Estimates for ideal, clean interfaces

formula & method & remark & work of separation per unit area [J/m2] \\
\hline
hexagonal Ru2B3(10-12) grown on monoclinic Bi2O3(010) & estimated r2SCAN+rVV10 & this method failed a lab check: work of separation & 1.46 \\